Estimated by a model fitted to DFT

When interstitial Cr next to interstitial O in baddeleyite-type HfO2 is calculated with estimated HSE06 (remark: shallow levels aren't counted), the transition level above valence band (0/-1) is 3.47 eV.
We ran surrogate HSE06 on Fe at a site normally held by Al with a single C atom replacing O as its nearest neighbour in corundum (Al2O3) (remark: shallow levels aren't counted) and found that its location of ε(+6/+5) above the valence band edge is 0.37 eV.